Estimates for ideal, clean interfaces

Task: estimate the ML-r2SCAN+rVV10 result for I4/mcm W2B(001) on Fm-3m Rh(100).
Answer: work of separation 6.86 J/m²

Task: estimate the ML-r2SCAN+rVV10 result for MgB2(10-10) on Pd2B(101).
Answer: work of separation 3.12 J/m²

Q: What does ML-r2SCAN+rVV10 give for CaCN2(01-12) on Si3Ge(110) [diamond structure (100)]?
A: The work of separation is 0.64 J/m².

Q: What does ML-r2SCAN+rVV10 give for Os(0001) on BaSnF6(11-20) (remark: this method failed a lab check: work of separation)?
A: The work of separation is 0.55 J/m².

Task: estimate the ML-r2SCAN+rVV10 result for Na(110) on Co2FeGa(100).
Answer: work of separation 1.6 J/m²

Q: What does ML-r2SCAN+rVV10 give for Ir(100) on NbAs(103)?
A: The work of separation is 3.87 J/m².

Task: estimate the ML-r2SCAN+rVV10 result for Pm-3m HoHg(111) on R-3 ZnTiO3(0001) (remark: this method failed a lab check: work of separation).
Answer: work of separation 2.88 J/m²

Task: estimate the ML-r2SCAN+rVV10 result for KI(100) on Cu3NbS4(100).
Answer: work of separation 0.5 J/m²